Estimates for ideal, clean interfaces

estimated r²SCAN+rVV10 run on P42/mnm MgF2(110) on P3121 Te(10-10) finished: work of separation W_sep = 0.22 J m-2
estimated r²SCAN+rVV10 run on cubic PrCd(110) on hexagonal TaSi₂(101̄0) finished: work of separation W_sep = 2.69 J m-2
estimated r²SCAN+rVV10 run on tetragonal ZrAl₃(001) on orthorhombic OsP₂(101) (remark: this method failed a lab check: work of separation) finished: work of separation W_sep = 3.49 J m-2
estimated r²SCAN+rVV10 run on tetragonal La₂BiO₂(103) on cubic LaZn(100) finished: work of separation W_sep = 1.46 J m-2